Estimates for ideal, clean interfaces

ML-r2SCAN+rVV10 predicts that TiAl(101)/Sr-terminated cubic perovskite-structured SrMoO3(001) (remark: this method has passed no lab check, and failed one on pairs that react) has a work of separation of 1.26 J/m².
ML-r2SCAN+rVV10 gives a cubic Si(100)/monoclinic Bi2In4S9(001) junction a work of separation of 1.74 J/m².
ML-r2SCAN+rVV10 gives a cubic Ca3SnO(110)/cubic BaSnO3(110) junction a work of separation of 1.54 J/m².
ML-r2SCAN+rVV10 gives Pnma Ni2Si(001) on Fm-3m Pt(111) a work of separation of 4.51 J/m².
ML-r2SCAN+rVV10 gives a rhombohedral Ti2O3(0001)/fcc Cu(110) junction a work of separation of 1.99 J/m².
ML-r2SCAN+rVV10 gives a tetragonal CuAl2(101)/emplectite BiCuS2(001) junction (remark: this method failed a lab check: work of separation) a work of separation of 1.31 J/m².
ML-r2SCAN+rVV10 gives a cubic TiN(100)/β-W(110) junction a work of separation of 2.75 J/m².
ML-r2SCAN+rVV10 gives a δ-Ni2Si(001)/cubic Mo3Ge(100) junction a work of separation of 4.58 J/m².
ML-r2SCAN+rVV10 gives F-43m AlSb(110) on R3c BiAlO3(11-20) a work of separation of 1.54 J/m².
ML-r2SCAN+rVV10 gives P4/mmm MnPd(101) on Pm-3n Nb3Te(100) a work of separation of 3.44 J/m².
ML-r2SCAN+rVV10 predicts that an orthorhombic V2B3(111)/bcc Li(110) junction has a work of separation of 2.26 J/m².
ML-r2SCAN+rVV10 gives a cubic MgRh2O4(110)/pyrite-type PtAs2(110) junction a work of separation of 2.26 J/m².
ML-r2SCAN+rVV10 gives a tetragonal BaHI(001)/β-TeO3(10-11) junction a work of separation of 0.66 J/m².
ML-r2SCAN+rVV10 predicts that a CsCl-type LiTl(110)/β-WP2(010) junction has a work of separation of 1.3 J/m².
ML-r2SCAN+rVV10 predicts that a hexagonal Hf(10-11)/cubic Si(110) junction (remark: this method failed a lab check: work of separation) has a work of separation of 3.73 J/m².
ML-r2SCAN+rVV10 predicts that a cubic RbI(100)/tetragonal SnF4(001) junction has a work of separation of 0.15 J/m².
ML-r2SCAN+rVV10 predicts that a monoclinic TaON(100)/trigonal CaZn2P2(0001) junction has a work of separation of 0.64 J/m².
ML-r2SCAN+rVV10 gives a C15 LuIr2(111)/hexagonal ScB2(10-11) junction a work of separation of 4.27 J/m².
ML-r2SCAN+rVV10 gives P-62m TaN(10-10) on P63mc BeO(10-10) (remark: this method failed a lab check: work of separation) a work of separation of 1.5 J/m².
ML-r2SCAN+rVV10 gives an orthorhombic Ba2PdF6(100)/cubic NaCl(100) junction a work of separation of 0.44 J/m².
ML-r2SCAN+rVV10 gives Cu(111) on TiSi2(111) (C54 structure) (remark: this method has passed no lab check, and failed one on pairs that react) a work of separation of 2.81 J/m².
ML-r2SCAN+rVV10 gives a hexagonal Ti(10-11)/cubic YIr2(110) junction a work of separation of 5.35 J/m².
ML-r2SCAN+rVV10 predicts that an orthorhombic CaAg(010)/B2 HoMg(100) junction has a work of separation of 1.35 J/m².
ML-r2SCAN+rVV10 predicts that a cubic TbHg(100)/MAX-phase V2GaC(10-10) junction has a work of separation of 2.56 J/m².